# Approximate values from a learned model for known or invented materials (not first-principles results)

ML-r2SCAN+rVV10 with HSE06 band edges run on Sb(0001) on LaInO3(100) (orthorhombic perovskite structure) finished: n-type barrier height = 1.46 eV
ML-DFT (r2SCAN) run on LaRhSb2 (space group P4/nmm), (001) surface finished: surface formation energy = 0.76 J m⁻²
ML-DFT (r2SCAN) run on orthorhombic Cd4 Se3 Te1 (space group Pmn2₁) finished: bulk elastic modulus = 47.9 GPa
ML-HSE06 + spin-orbit coupling run on CdSSe (43.75% Se)/AlGaAs (31.25% Al) on a (001) InP substrate (remark: this method failed a lab check) finished: CBO (Al₀.₃₁₂₅Ga₀.₆₈₇₅As relative to CdS₀.₅₆₂₅Se₀.₄₃₇₅) = 0.56 eV
ML-DFT (r2SCAN) run on cubic Hf1 La1 N2 (space group Fd3̄m) finished: formation energy from the elements = -1.73 eV per atom
ML-DFT (r2SCAN) run on IrGa on InGaAs2(001) finished: interface energy per unit area = 0.78 J m⁻²
ML-DFT (r2SCAN) run on crystalline TiRuC2 on amorphous HfO2 (remark: a learned potential made the glass; this method failed a lab check) finished: WF_eff = 4.60 eV
ML-HSE06 + spin-orbit coupling run on GaAs/GaAs0.5Sb0.5 on ZnSe(110) (remark: this method failed a lab check) finished: CBO (GaAs₀.₅Sb₀.₅ relative to GaAs) = 0.11 eV
ML-DFT (r2SCAN) run on monoclinic La5 O12 Pd2 (space group C2/m) finished: bulk elastic modulus = 136 GPa
ML-DFT (r2SCAN) run on orthorhombic Fe2 Os1 Sr1 (space group Cmcm) finished: formation energy from the elements = 0.20 eV per atom
ML-r2SCAN+rVV10 run on glassy Al₀.₅₂Ba₀.₂₉Y₀.₁₉O₀.₈₀₉N₀.₃₆₄ (remark: a learned potential made the glass) finished: tensile modulus = 87 GPa
ML-r2SCAN+rVV10 run on tetragonal Cd2 Hg1 Mg1 Se4 (space group I4̄) finished: formation energy from the elements = -0.78 eV per atom
an ML model of a dielectric-dependent hybrid + spin-orbit coupling run on β-(Al₀.₃₇₅Ga₀.₆₂₅)₂O₃/β-(Al₀.₇₅Ga₀.₂₅)₂O₃ on a (001) β-Al₁.₂₅In₀.₅Ga₀.₂₅O₃ substrate (remark: this method failed a lab check) finished: CBO (β-Al₁.₅Ga₀.₅O₃ relative to β-Al₀.₇₅Ga₁.₂₅O₃) = 0.63 eV
ML-DFT (r2SCAN) run on monoclinic Cu1 Hg2 Se4 Te1(130) surface (space group Cm) finished: surface formation energy = 0.19 J m⁻²
ML-DFT (r2SCAN) run on rhombohedral In1 La2 Te1 (space group R3̄m), V(Te)⁰ center, tellurium-rich environment finished: formation energy E_f = 4.49 eV
ML-r2SCAN+rVV10 run on glassy Si₀.₄₉Al₀.₂B₀.₂Zr₀.₁₁O₀.₇₂N₀.₇₂ (remark: a learned potential made the glass) finished: density (d) = 3.05 g/cm³
ML-DFT (r2SCAN) run on ZnGa4S7 (space group Pm-3m) finished: r2SCAN high-frequency relative permittivity = 7.03
ML-DFT (r2SCAN) run on monoclinic Al4 Ba1 O7(100) surface (space group C2/c) finished: surface formation energy = 1.04 J m⁻²
ML-r2SCAN+rVV10 run on film of YGa₂(112̄0) on YScO₃(100) (remark: this method failed a lab check) finished: work of separation per unit area = 1.55 J m⁻²
ML-r2SCAN with HSE06 band edges run on tetragonal Al1 Nb1 O4 (space group P4̄2₁m), Al(Nb) center, optimal growth conditions for forming the defect (remark: further charges may be stable) finished: midgap formation energy = 0.78 eV
ML-DFT (r2SCAN) run on cubic Ni1 Si1 (space group P2₁3) finished: electron-phonon resistivity at 300 K = 38.6 μΩ·cm
ML-DFT (r2SCAN) run on monoclinic Al2 Cu4 Fe5 S23 Th6 (space group C2/c) finished: static k value = 19.4
ML-r2SCAN+rVV10 run on glassy Hf₀.₆₃Si₀.₃₇O₁.₃₃₃N₀.₄₄₄ (remark: a learned potential made the glass) finished: tensile modulus = 136 GPa
ML-DFT (r2SCAN) run on rhombohedral Mg4 Na1 P3 (space group R3̄m) finished: effective mass (holes) = 0.92 m_e
ML-r2SCAN+rVV10 run on Si6H6OS4 (space group Cc) finished: electron effective mass m* = 1.88 m_e
ML-r2SCAN+rVV10 with HSE06 band edges run on SrGd₂O₄(001)/InP(111)A junction, fit 2 (remark: 4f levels left out) finished: VBO (SrGd₂O₄ relative to InP) = -2.18 eV
ML-DFT (r2SCAN) run on glassy (TeO₂)₀.₄₄₈(ZrO₂)₀.₂₅₁(BaO)₀.₂₀₈(La₂O₃)₀.₀₉₃ (remark: a learned potential made the glass) finished: static relative permittivity = 16.4
ML-r2SCAN+rVV10 with HSE06 band edges run on YPO₄(110)/Si(111) junction, fit 2 finished: VBO (YPO₄ relative to Si) = -4.85 eV
ML-DFT (r2SCAN) run on melt-quenched amorphous Cu₈₀Co₂₀ (at.%) (remark: a learned potential made the glass; the modulus is about 15% above a fully relaxed glass's) finished: tensile modulus = 97 GPa
ML-DFT (r2SCAN) run on orthorhombic C2 Hf1 Lu1(001) surface (space group Fddd) finished: work function Φ = 3.77 eV
ML-r2SCAN+rVV10 run on tetragonal Ba2 Fe4 Ge3 Se13 (space group P4̄2m) finished: isotopically pure average lattice thermal conductivity at 300 K (r2SCAN, BTE) = 0.90 W/mK
ML-G0W0 with spin-orbit coupling run on monoclinic Ca2 O7 Ta2 (space group C2/m) finished: estimated Eg = 7.25 eV